These calculated values have been blurred a little, so none is exact

Crystal; Symmetry; Case; Functional; Migration energy barrier along the [0 1 0] direction [eV]
germanium dioxide; P4₂/mnm, #136; interstitial antimony diffusion, rutile, net charge +5; approximate DFT-r2SCAN; 2.6